# Neural-network predictions for real and hypothetical materials

At the ML-r2SCAN+rVV10 level, amorphous Ge36As7Sb6Ti51 (remark: a learned potential made the glass) shows an E-modulus of 107 GPa.

According to ML-r2SCAN+rVV10, a-Nb0.71Hf0.29O2.355 (remark: a learned potential made the glass) has an E-modulus of 83 GPa.

According to ML-r2SCAN+rVV10, a-O0.65H0.35 (2.547 g/cm3) (remark: a learned potential made the glass) has an E-modulus of 203 GPa.

At the ML-r2SCAN+rVV10 level, amorphous In30Ir25Si24Nb21 oxide (remark: a learned potential made the glass) shows an E-modulus of 80 GPa.

According to ML-r2SCAN+rVV10, a-Nb0.63P0.37O2.5 (remark: a learned potential made the glass) has an E-modulus of 59 GPa.

At the ML-r2SCAN+rVV10 level, a-HfSiZrOxNy (Hf:Si:Zr = 40:38:22, O:N = 51:49) (remark: a learned potential made the glass) shows an E-modulus of 150 GPa.

According to ML-r2SCAN+rVV10, a-Si0.72Bi0.28O1.86 (remark: a learned potential made the glass) has an E-modulus of 56 GPa.

At the ML-r2SCAN+rVV10 level, a-TiYOxNy (Ti:Y = 56:44, O:N = 50:50) (remark: a learned potential made the glass) shows an E-modulus of 132 GPa.

According to ML-r2SCAN, amorphous Co57Nb29Si14 (remark: a learned potential made the glass; the modulus is about 15% above a fully relaxed glass's) has an E-modulus of 171 GPa.

At the ML-r2SCAN level, Ni0.67Nb0.26Ge0.07 metallic glass (remark: a learned potential made the glass; the modulus is about 15% above a fully relaxed glass's) shows an E-modulus of 137 GPa.

According to ML-r2SCAN+rVV10, a-Ca0.62Zr0.38O1.38 (remark: a learned potential made the glass) has an E-modulus of 91 GPa.

At the ML-r2SCAN+rVV10 level, a-Hf0.5Mg0.39Ta0.11O1.665 (remark: a learned potential made the glass) shows an E-modulus of 138 GPa.